Machine-learning estimates, not calculations

A complex of K substituting for Cu and a C interstitial defect in cuprite (copper(I) oxide) was studied in ML-predicted HSE06, where its E_bind for K_Cu⁰ + C_i⁰ ⇌ (K_Cu–C_i)⁰ (positive means attraction) equals 0.43 eV.
Si_i migration in cubic cadmium telluride (CdTe) (F-43m, #216) (zinc-blende, +1 charge state) was studied in estimated HSE06, where its migration barrier equals 0.59 eV.